# Approximate values from a learned model for possibly hypothetical materials (not first-principles results)

At the ML-r2SCAN meta-GGA level, V<sub>3</sub>CSb (Cmcm, No. 63) shows a volume per atom of 13.8 Å3/atom. At the ML-r²SCAN+rVV10 level, C<sub>16</sub>H<sub>12</sub>F<sub>3</sub>BrO<sub>4</sub>S (P-1, No. 2) shows a volume per atom of 10.5 Å3/atom. At the ML-r²SCAN+rVV10 level, La5Sb2OBi (P4/mmm) shows a volume per atom of 30.2 Å3/atom. According to ML-r2SCAN meta-GGA, NaZn<sub>3</sub>CrS<sub>2</sub>O<sub>11</sub> (R-3m, No. 166) has a volume per atom of 11.3 Å3/atom. According to ML-r²SCAN+rVV10, rubidium potassium zinc oxide (Rb<sub>2</sub>K<sub>4</sub>Zn<sub>2</sub>O<sub>5</sub>) (F-43m, No. 216) has a volume per atom of 18.6 Å3/atom. At the ML-r2SCAN meta-GGA level, Na<sub>4</sub>La<sub>7</sub>Pa<sub>7</sub>Fe<sub>7</sub>P<sub>17</sub> (Pnma, No. 62) shows a volume per atom of 20.8 Å3/atom. At the ML-r2SCAN meta-GGA level, Zr4Ni4Y3Sb (P-43m) shows a volume per atom of 20.6 Å3/atom. According to ML-r2SCAN meta-GGA, Li<sub>2</sub>Mg<sub>2</sub>Tc<sub>3</sub>Te<sub>4</sub>Mo<sub>3</sub>Se<sub>4</sub> (P-1, No. 2) has a volume per atom of 21.4 Å3/atom. At the ML-r²SCAN0 level, sodium aluminum tungsten oxide (Na<sub>16</sub>Al<sub>15</sub>WO<sub>48</sub>) (P-1, No. 2) shows a volume per atom of 10.16 Å3/atom. At the ML-r²SCANh level, Na<sub>24</sub>(NO<sub>4</sub>)(PO<sub>4</sub>)<sub>7</sub> (I23, No. 197) shows a volume per atom of 12.5 Å3/atom. According to ML-r2SCAN meta-GGA, intermetallic Ca<sub>2</sub>Ni<sub>3</sub> (Cmce, No. 64) has a volume per atom of 17.5 Å3/atom. At the ML-r²SCAN+rVV10 level, Sn<sub>16</sub>H<sub>24</sub>Mg<sub>6</sub>O<sub>22</sub> (P-1, No. 2) shows a volume per atom of 13.3 Å3/atom. According to ML-r2SCAN meta-GGA, manganese platinum sulfide (Mn<sub>2</sub>Pt<sub>3</sub>S<sub>6</sub>) (R-3m, No. 166) has a volume per atom of 18.9 Å3/atom. At the ML-r²SCAN+rVV10 level, HfTi3C2O9 (R3m) shows a volume per atom of 11.4 Å3/atom. At the ML-r2SCAN meta-GGA level, intermetallic Ba<sub>7</sub>Ca (Fm-3m, No. 225) shows a volume per atom of 51.6 Å3/atom. According to ML-r2SCAN meta-GGA, Pb<sub>3</sub>As<sub>24</sub>ThO<sub>12</sub>Ag<sub>12</sub>S<sub>4</sub> (Cm, No. 8) has a volume per atom of 21.3 Å3/atom.